Estimates, from a fitted model

ML-estimated Debye temperature θ_D [K]:
YMnSn5 is 234
niobium cobalt silicide (NbCo₂Si₂) is 540
Co0.225Cr0.675Sb0.84Se is 259
MoO₂.₀₂F₀.₉₈ is 324
europium tantalum arsenide (EuTaAs) is 210
Ce0.9Eu0.1 is 131
lead oxide (Pb₃O₅) is 248
HfIr is 233
barium zinc platinum oxide (Ba₃ZnPtO₆) is 324
Ga2Sn is 221
titanium copper telluride (TiCu₃Te₄) is 207
Gd₄S₃Ir₄ is 217
praseodymium thallium silicide (PrTl₂.₄Si₀.₆) is 151
Ti-Nb-Fe compound TiNb₂Fe is 359
As₂PdPt is 224
Ga-Zn-Pb compound GaZnPb is 165
ScSbAu [P-6m2] is 239
BiOTbTe₂ is 176
AgSbSeO is 220
TeC₁₂ [P6/mmm, #191] is 546
Hf4Cu2O [Fd-3m] is 245
CuGeP₂ [Im3̄, #204] is 361
C₃F₄H₁₀LuN is 273
CaGe₁.₂Si₁.₈ is 403
zinc silicide (Zn₂Si) is 413
Sm-V-Sn compound SmV₄Sn₆ is 312
Li-Sr-Ir-In compound Li₁.₀₇Sr₀.₀₅Ir₀.₉₈In₀.₉ is 246
Ti₂AlC₀.₆₈N₀.₃₂ is 707
ClMnMoO7Se [C2/c] is 281
LiGe₄Au₃ is 195
Te17Tb10 is 209
Ho₂Se₄O₁₁ is 264